Ra2SrMg3As12 (Cmm2)
functional: ML-HSE
predicted band gap: 1.2 eV

Rh2O3(II)-type In₂O₃, C at the O position (C_{O})
functional: ML-DD-RSH-CAM
remark: further charges may be stable
transition level above valence band (+1/0): 3.2 eV

film of HfRh on AlN(0001)
functional: ML-r2SCAN with HSE06 band edges
remark: this method failed a lab check
electron barrier: 2.7 eV

tetragonal LiBa₈Mg₂MnMo₄O₂₄ (I4/mmm)
functional: ML-r2SCAN+U
hole mass: 6 m_e

Dy2S3 (P2_1/m, #11), substitutional palladium impurity at the dysprosium site
functional: an ML model of the study of a defect (r2SCAN, against HSE06's band edges)
remark: further charges may be stable
defect's formation energy in mid-gap, under the growth that favours it: 1.5 eV

orthorhombic Al₅Co (Cmmm), (100)-oriented surface
functional: ML-RPBE
adsorption energy of CH3 by RPBE: 0.7 eV

tetragonal La₃Co₇Au₂ (P4/mmm)
functional: ML-r2SCAN+rVV10
bulk modulus: 100 GPa

orthorhombic La₂YMnS₅ (Cmc2₁)
functional: ML-r²SCAN
predicted band gap: 0.0 eV

Ir(111) contact to 1L BiOI
functional: ML-r2SCAN+rVV10 with HSE06 band edges
remark: this method failed a lab check
electron barrier: -0.3 eV

Hg12In3GaSe16 (R3m), (01-12) surface
functional: ML-r²SCAN
surface energy: 0.2 J/m²

tetragonal MgCd₂BeSe₄ (I-4)
functional: ML-HSE06 with spin-orbit coupling where it matters, averaged at 300 K, over all directions
mean hole mass in HSE06: 0.8 mₑ

cubic CaAcAl₂ (Fm-3m)
functional: ML-GGA-PBEsol
predicted band gap: 0.0 eV